ML estimates for real and hypothetical materials (not calculations)

Calculations on interstitial Y in CeYPaO6 (space group Cmmm) with ML-r2SCAN with HSE06 band edges (remark: further charges may be stable) yield a (+/0) donor level above the valence band of 2.84 eV.
With ML-DFT (r2SCAN), we obtain for MgNbInIr (space group F-43m) a predicted E_gap of 0.00 eV.
With ML-hybrid DFT (HSE06), we obtain for orthorhombic Cs₂H₃N (space group Pnna, orthorhombic) a predicted E_gap of 3.19 eV.
Calculations on rhombohedral InHg₈B₈Te₂₄Ir₆Ru (space group R3̄m, rhombohedral) with ML-hybrid DFT (HSE06) yield a predicted E_gap of 0.16 eV.
With ML-r2SCAN with hybrid band edges, we obtain for amorphous Hf0.9Al0.1O1.95 on 4H-SiC (remark: a learned potential made the glass; this method failed a lab check) a conduction-band offset (Hf₀.₉Al₀.₁O₁.₉₅ minus 4H-SiC) of 0.94 eV.
Calculations on hexagonal Ge₂AlCN (space group P6₃cm, hexagonal) with ML-hybrid DFT (HSE06) yield a predicted E_gap of 1.00 eV.
Calculations on the Pb(111)–La₂SiO₅(1̄01) (X1 oxyorthosilicate structure) interface with ML-r2SCAN+rVV10 with HSE06 band edges yield a Schottky barrier height for electrons of 2.78 eV.
With ML-r2SCAN+rVV10 with HSE06 band edges, we obtain for hexagonal BeO(101̄0) with a bcc Mo(110) overlayer (remark: this method failed a lab check) a Schottky barrier height for electrons of 4.94 eV.
With ML-DFT (r2SCAN), we obtain for amorphous La₁₃.₂Si₁₂Al₉.₆Ti₅.₂O₄₃.₃N₁₆.₈ (remark: a learned potential made the glass) a predicted band gap (tail states included) of 2.65 eV.
With ML-DFT (r2SCAN), we obtain for orthorhombic NpB (space group Cmcm, orthorhombic) an average linear thermal expansion coefficient at 300 K of 9.5 ppm/K.
With ML-DFT (r2SCAN), we obtain for the (210) surface of RePtGa (space group Pnma) a surface formation energy of 1.49 J/m2.
With ML-DFT (r2SCAN), we obtain for orthorhombic Hf₄AcN₆ (space group Cmcm, orthorhombic) a bulk modulus B of 217 GPa.